Output of a DFT surrogate for possibly hypothetical materials (not first-principles results):

| Compound | Method | Remark | Young's modulus of elasticity [GPa] |
|---|---|---|---|
| amorphous Nb43Sc30La21Li6 oxide | ML-r2SCAN+rVV10 | a learned potential made the glass | 93 |